Rough figures, taken from calculations and perturbed at random.

In the approximate r²SCAN (VASP, relaxed) description of a-Ti0.50Si0.50/Si (contact sample 7, dopant: In_Si, plane 3, site 3, NN: 4 Si), the n-SBH change is about 0.38 eV.
Result for FeCo (110) deposited on Sb2Se3 (100) (remark: this method failed a lab check: a barrier's change between two metals on one substrate), approximate r²SCAN+rVV10 with HSE06 band edges level, barrier height Φ_Bp: 0.7 eV.
Q: What is the approximate HSE06 (+1/0) defect level below the bottom of the conduction band for K_i-Ga_Si in alpha-quartz O2Si (No. 154)? A: 7.5 eV.
As for Si_Ga-Li_Zn in GaInO4Zn (No. 10, chemically ordered alloy), the pair binding energy for E_F at the CBM (energy cost of separating the pair) with approximate HSE06 comes out at about 0.5 eV.
Modelling Cu as an interstitial at the interface of Ge on Si0.25Ge0.75(001) (1.59×10¹⁴ per cm²) (remark: another sort of site lies lower; the alloy is an ordered stand-in) with approximate r2SCAN, one finds that the E_seg (from bulk Ge) is about -0.1 eV.
For a system consisting of 1L-arsenene/1L-SnSe, the approximate r²SCAN+rVV10 with HSE06 band edges conduction band step from the bottom layer to the top layer is -0.2 eV.
